Surrogate-model predictions

cubic Co2MnSi(111) with a tetragonal Hf2Ge(112) overlayer | surrogate r²SCAN+rVV10 | ideal work of separation: 4.18 J m-2
orthorhombic Ag2GeS3(110) with a hexagonal CdSe(10-10) overlayer | surrogate r²SCAN+rVV10 | ideal work of separation: 0.48 J m-2
cubic Li3Sb(110) with a hexagonal BeO(11-20) overlayer | surrogate r²SCAN+rVV10 | ideal work of separation: 0.5 J m-2
orthorhombic YGe3(010) with a tetragonal NbPd3(001) overlayer | surrogate r²SCAN+rVV10 | ideal work of separation: 4.83 J m-2
monoclinic Bi2Se3O10(100) with a C15 ZrW2(110) overlayer | surrogate r²SCAN+rVV10 (remark: this method failed a lab check: work of separation) | ideal work of separation: 4.69 J m-2
rhombohedral InF3(10-14) with a tetragonal CoPt(001) overlayer | surrogate r²SCAN+rVV10 (remark: this method failed a lab check: work of separation) | ideal work of separation: 1.61 J m-2
cubic Ir(110) with a cubic YPd3(110) overlayer | surrogate r²SCAN+rVV10 | ideal work of separation: 3.86 J m-2
trigonal Sc2C(0001) with a CsCl-type LiTl(100) overlayer | surrogate r²SCAN+rVV10 | ideal work of separation: 2.08 J m-2
cubic SrO(100) with a rock-salt MgO(100) overlayer | surrogate r²SCAN+rVV10 | ideal work of separation: 0.51 J m-2
Pnma Co2Si(001) on Pmn21 Cu2ZnSiS4(010) | surrogate r²SCAN+rVV10 (remark: this method failed a lab check: work of separation) | ideal work of separation: 1.23 J m-2
Pm-3m HoHg(110) on P-62m Pd2Si(10-10) | surrogate r²SCAN+rVV10 | ideal work of separation: 2.82 J m-2
orthorhombic Sc2S3(001) with a cubic YZn(110) overlayer | surrogate r²SCAN+rVV10 (remark: this method failed a lab check: work of separation) | ideal work of separation: 1.86 J m-2